A fitted model's guesses for known or invented materials (not simulated directly):

Crystal; Symmetry; Method; Cohesive energy (E_coh) [eV/atom]
Ag4Bi3GeTe8; R-3m; ML-r2SCAN+rVV10; 2.91
Gd2Zr3As4; P21/c; ML-r2SCAN; 5.41
BaCu2Se4Zr; I222; ML-r2SCAN+rVV10; 4.56
HfInNZr2; P4/mmm; ML-r2SCAN; 5.88
Al7Ca3Sn4; C2/m; ML-r2SCAN; 3.40
Ti2B3C; Cmcm; ML-r2SCAN; 6.82
CuHf2In3; P1; ML-r2SCAN; 4.18
La4Sb2SnN2; C2/m; ML-r2SCAN+rVV10; 5.31
HfMnSe3; Fddd; ML-r2SCAN+rVV10; 4.94
Co8In3Sc2Sn9; I-42m; ML-r2SCAN; 3.81
Cu4RhZr; F-43m; ML-r2SCAN; 4.71
BLa6O12Sc; P6322; ML-r2SCAN; 6.99
Ge17H15IO2Te; P-1; ML-r2SCAN+rVV10; 3.31
Sc2Fe2GaMo2Si; P1; ML-r2SCAN; 4.81
AsBi4Se3; Pm-3m; ML-r2SCAN; 2.61
Cu9Be4AuSi4B2O20; I-4; ML-r2SCAN; 5.44